{"compound": "amorphous Al73Fe27 oxide", "method": "ML-r²SCAN+rVV10", "remark": "a learned potential made the glass", "density ρ [g/cm^3]": 3.67}
{"compound": "triclinic bismuth nickel oxide (BiNi2O4)", "space_group": "P-1, triclinic", "method": "ML-HSE06 + spin-orbit coupling", "effective hole mass [mₑ]": 2.09}